# Learned estimates of DFT results (not calculations)

ML-r2SCAN+rVV10 gives Cs₈Pb₇ZnO₁₂ in R3, #146 (temperature: 300) a directionally averaged lattice thermal conductivity κl at 300 K for a monoisotopic composition (Peierls–Boltzmann equation, r2SCAN) of 0.63 W m-1 K-1.

ML-r2SCAN meta-GGA gives IrAl on amorphous ZrO2 (remark: a learned potential made the glass; this method failed a lab check) a Φm,eff of 4.09 eV.

ML-r2SCAN meta-GGA gives Ru₂HfSi in Fm-3m, #225 a formation energy per atom of -0.85 eV/atom.

ML-r2SCAN meta-GGA predicts that Pd₇RhC₁₂N₄ in P2₁/m, #11 has a predicted energy gap of 0.00 eV.

ML-rev-vdW-DF2 predicts that AgCd₂AlTe₄ in I-42m, #121 has a formation energy per atom of -0.33 eV/atom.

ML-r2SCAN meta-GGA predicts that CaCuNiTe₃ in P4/nmm, #129 has a shear modulus G of 14.5 GPa.

ML-DD-RSH-CAM predicts that a Li-on-Mg antisite defect in LiMgN in P2₁/c, #14 (remark: further charges may be stable) has a trap level Et − Ev (−1/0) of 1.31 eV.

ML-r2SCANh gives chalcopyrite-type BeSiP₂ (remark: without LO-TO splitting) a highest phonon wavenumber at q = 0 (without LO–TO splitting) of 611 cm⁻¹.

ML-r2SCAN+rVV10 predicts that SrCaTeSe (100) in Pmmn, #59 (from the bulk band edges) has an ionization potential of 4.72 eV.

ML-r2SCAN+D4 predicts that B₃TeMoS₄ (010) in Cmc2₁, #36 has a specific surface energy of 0.12 J m⁻².

ML-r2SCAN meta-GGA gives Rb4KCo3F12 in I4/mmm an electron effective mass of 24.2 m_0.

ML-r2SCAN meta-GGA predicts that Co₆Hg₅In in Cmmm, #65 has a plasma frequency ωp of 4.25 eV.